ML estimates (not calculations)

We ran ML-r2SCAN meta-GGA on monoclinic Sr6AlRh3W2O18 [P21/m, monoclinic] and found that its effective hole mass is 3.20 m0. When amorphous Sn0.9Hf0.1O2 on 4H-SiC is calculated with ML-r2SCAN with hybrid band edges (remark: a learned potential made the glass; this method failed a lab check), the conduction band offset ΔEc (positive if lower in 4H-SiC) is -1.84 eV. When a β-Al0.25In0.5Ga1.25O3/β-AlInxGa1−xO3 (x = 0.5) heterostructure (substrate: β-Al0.5In0.25Ga1.25O3(010)) is calculated with an ML model of a dielectric-dependent hybrid + SOC (remark: this method failed a lab check), the valence band offset ΔEv (positive if lower in β-AlIn0.5Ga0.5O3) is 0.19 eV. When orthorhombic HfCr2CP(023) surface [Cmcm, orthorhombic] is calculated with an ML model of the study of adsorption in HSE06 (starting from r2SCAN+rVV10's structures), the C adsorption energy (HSE06) is 1.61 eV. We ran ML-r2SCAN+rVV10 on C18H6Sr3O12 [R-3] and found that its electron effective mass m* is 6.0 m0. We ran ML-r2SCAN meta-GGA on hexagonal SrZnSi [P63/mmc, hexagonal] and found that its ρ(300 K) is 69 μΩ-cm. When a film of TiAl (101) on Sr-terminated SrMoO3 (001) (cubic perovskite structure) is calculated with ML-r2SCAN+rVV10 (remark: this method failed a lab check), the W_sep is 1.40 J m⁻². When a neutral Sn vacancy in Ca2SnS4 [Pnma] (Sn-rich) is calculated with ML-r2SCAN meta-GGA, the defect formation energy is 4.19 eV. When a two-layer NiPS3 slab is calculated with ML-r2SCAN+rVV10 (remark: this method failed a lab check), the work of separation W_sep is 0.276 J m⁻². When interstitial Br in orthorhombic Cs2CdBr4 [Cmmm, orthorhombic] is calculated with ML-HSE06 hybrid DFT (remark: further charges may be stable), the (0/+) donor level above the valence band is 1.53 eV. We ran ML-r2SCAN meta-GGA on orthorhombic ZrCuAs2 [Pnma, orthorhombic] and found that its ρ(300 K) is 41.7 μΩ-cm. When the dilute limit of Ba doping in omega-Hf is calculated with ML-r2SCAN meta-GGA, the enthalpy of dissolution of the solute from its elemental form is 3.09 eV. When the (100) surface of Ga3AsSe3 [Pmn21] is calculated with ML-r2SCAN+rVV10, the ionisation energy is 5.77 eV. When a GaAs/GaAs1−xPx (x = 0.6875) heterostructure (substrate: In0.35Ga0.65As(110)) is calculated with ML-HSE06 + SOC (remark: this method failed a lab check), the valence band offset ΔEv (positive if lower in GaAs0.3125P0.6875) is 0.17 eV. When orthorhombic Hf4TiSnAs4O6 [Cmcm, orthorhombic] is calculated with ML-r2SCAN meta-GGA, the K0 is 127 GPa. We ran ML-r2SCAN meta-GGA on La3Al3Ge2 [Cmcm] and found that its plasma energy ħω_p is 2.33 eV. When orthorhombic TlLaO4 [Immm, orthorhombic] is calculated with ML-r2SCAN meta-GGA, the electron effective mass m* is 0.53 m0. When a Pd4Se (110) contact to Si (100) is calculated with ML-r2SCAN+rVV10 with HSE06 band edges (remark: this method failed a lab check), the Schottky barrier to the conduction band is 0.60 eV. We ran ML-r2SCAN+rVV10 on monoclinic Ru3S5F2 [P21/c, monoclinic] and found that its K0 is 125 GPa. We ran ML-HSE06 on a learned potential's paths on In vacancy migration in rhombohedral Zn2InTaO6 [R3, rhombohedral] (ion charge: 2, path: the easiest) and found that its diffusion energy barrier is 2.22 eV. When SrSnO3/NaNbO3 on K0.5Ag0.5NbO3(001) is calculated with an ML model of a dielectric-dependent hybrid + SOC (remark: this method failed a lab check), the valence band offset ΔEv (positive if lower in NaNbO3) is -0.67 eV. We ran ML-r2SCAN+rVV10 on Cu3Au(111) on PdCoO2(01−11) (delafossite structure) (remark: this method failed a lab check) and found that its W_sep is 2.04 J m⁻². We ran ML-r2SCAN+D3 on amorphous As0.26Te0.21Se0.53 (remark: a learned potential made the glass) and found that its predicted bandgap without tail states is 1.34 eV. We ran ML-r2SCAN+rVV10 with HSE06 band edges on Fm-3m Ag(111) on Pnma YScO3(001) (remark: this method failed a lab check) and found that its Schottky barrier to the conduction band is 3.44 eV.